Task: estimate the ML-r2SCAN result for the (10-12) surface of Sc2ZrCo3 in P-3m1.
Answer: γ_surf 1.95 J/m^2

Task: estimate the ML-r2SCAN result for O14SnTi3Y4 in No. 166.
Answer: high-frequency dielectric constant ε∞ 4.89

Task: estimate the ML-r2SCAN+rVV10 result for Er4BiSb2S in P2/m.
Answer: shear modulus 46.6 GPa

Task: estimate the ML-r2SCAN result for the crystalline Ta3AlC4/a-ZrO2 interface, interfacial oxygen 7 nm⁻² (remark: a learned potential made the glass; this method failed a lab check).
Answer: gate electrode EWF 3.79 eV

Q: What does ML-RPBE give for a (112)-oriented surface of Ni19S2Ta4Ti3 in No. 115?
A: The ΔE_N (RPBE) is -0.65 eV.

Q: What does ML-r2SCAN with HSE06 band edges give for LaRh2 on In2AsP(001) (remark: this method failed a lab check)?
A: The Schottky barrier Φn is -0.27 eV.

Task: estimate the ML-r2SCAN result for Ge3La2Li in No. 69.
Answer: resistivity ρ at 300 K 66 μΩ·cm

Q: What does ML-r2SCAN give for amorphous Zr81B15C4 (remark: a learned potential made the glass)?
A: The mass density ρm is 6.30 g/cc.

Task: estimate the ML-r2SCAN result for IrRu5Zr6 in No. 71.
Answer: plasma frequency 4.27 eV

Q: What does ML-r2SCAN give for a V3Si contact on F-terminated diamond (001)?
A: The interface energy is -1.51 J/m^2.

Task: estimate the ML-r2SCAN+rVV10 result for a TaS2 contact to 1L MoTe2.
Answer: rigid work of separation 0.36 J/m^2

Q: What does ML-HSE06 give for AsInTe6Y3 in No. 160?
A: The predicted energy gap is 0.00 eV.

Task: estimate the ML-r2SCAN result for a (001)-oriented surface of AgC3N5O5 in No. 14.
Answer: ionization potential 6.84 eV

Q: What does ML-HSE06 give for Si0.5La0.26Ti0.24O1.87 glass (remark: a learned potential made the glass)?
A: The predicted electronic band gap taking tail states into account is 4.77 eV.

Q: What does ML-r2SCAN give for a (101)-oriented surface of AlCoIrNb in No. 129?
A: The WF is 4.46 eV.

Task: estimate the ML-r2SCAN+rVV10 result for a (100)-oriented surface of K2S7Sb4 in No. 4.
Answer: ionization potential 5.31 eV

Task: estimate the ML-r2SCAN result for a (100)-oriented surface of As6GeSi2Zn3 in No. 1 (from the bulk band edges).
Answer: ionization potential 5.20 eV

Task: estimate the ML-r2SCAN+rVV10 result for a (100)-oriented surface of Se2Sn2Y5 in No. 64.
Answer: γ_surf 0.80 J/m^2

Task: estimate the ML-r2SCAN result for the crystalline V3Mo/a-Al2O3 interface (remark: a learned potential made the glass).
Answer: unrelaxed work of adhesion 3.29 J/m^2

Q: What does ML-r2SCAN give for ClHg2Sb3 in No. 15?
A: The shear modulus is 13.3 GPa.

Q: What does ML-r2SCAN+rVV10 give for CaLaSc2Te4 in No. 123?
A: The predicted energy gap is 0.00 eV.

Task: estimate the ML-r2SCAN result for LaMnO6RhTi in No. 7.
Answer: predicted energy gap 1.19 eV

Task: estimate the ML-r2SCAN with HSE06 band edges result for a TaSn2 contact on AlN (0001) (remark: this method failed a lab check).
Answer: Schottky barrier Φn 1.87 eV

Task: estimate the ML-r2SCAN result for the (021) surface of DyPtAu in Cmcm.
Answer: γ_surf 1.21 J/m^2

Q: What does ML-r2SCAN give for Be2LaSi4Zr in No. 82 (remark: without LO-TO splitting)?
A: The ω_max(Γ) is 544 cm⁻¹.

Q: What does ML-r2SCAN with HSE06 band edges give for the N self-interstitial in Hf3N4 in No. 220 (remark: further charges may be stable)?
A: The (0/+) level relative to the valence band maximum is 0.46 eV.

Task: estimate the ML-r2SCAN+rVV10 result for Be8Hg3Se12Zn in No. 29.
Answer: electron effective mass m* 0.254 mₑ

Q: What does ML-HSE06 with spin-orbit coupling give for AlBi3O12ScV3 in No. 11?
A: The predicted energy gap is 2.18 eV.

Task: estimate the ML-r2SCANh result for CN4Ti2 in No. 164.
Answer: predicted energy gap 2.28 eV

Task: estimate the ML-r2SCAN result for a (010)-oriented surface of Ni7Pt5 in No. 21.
Answer: γ_surf 2.00 J/m^2

Q: What does ML-HSE06 give for Mg2PtH4 in P-1?
A: The predicted energy gap is 1.80 eV.

Q: What does ML-r2SCAN with HSE06 band edges give for NiSi2 on β-Ga2O3(100) (remark: this method failed a lab check)?
A: The Schottky barrier Φn is 0.45 eV.